Machine-learning estimates, not calculations

| formula | functional | remark | work of separation W_sep [J m-2] |
|---|---|---|---|
| cubic Ir(100) with a monoclinic Pd7Se2(001) overlayer | surrogate r²SCAN+rVV10 | - | 3.59 |
| hexagonal PdTe(10-10) with a trigonal Ni2In3(10-10) overlayer | surrogate r²SCAN+rVV10 | - | 1.69 |
| La(111) on ThO2(110) (fluorite structure) | surrogate r²SCAN+rVV10 | this method failed a lab check: a work of adhesion's change between two substrates | 1.46 |
| MAX-phase Ti2GaN(0001) with a hexagonal SrPd5(0001) overlayer | surrogate r²SCAN+rVV10 | - | 5.85 |
| Pnnm InS(010) on P-3m1 CaMg2Sb2(0001) | surrogate r²SCAN+rVV10 | - | 0.9 |
| orthorhombic GdAlO3(110) with a cubic Cu3Au(111) overlayer | surrogate r²SCAN+rVV10 | this method failed a lab check: work of separation | 0.9 |
| P63/mmc Ti(0001) on C2/m As2Te3(100) | surrogate r²SCAN+rVV10 | this method failed a lab check: work of separation | 3.29 |
| orthorhombic GdAlO3(001) with a pyrochlore Ca2Ta2O7(110) overlayer | surrogate r²SCAN+rVV10 | - | 1.29 |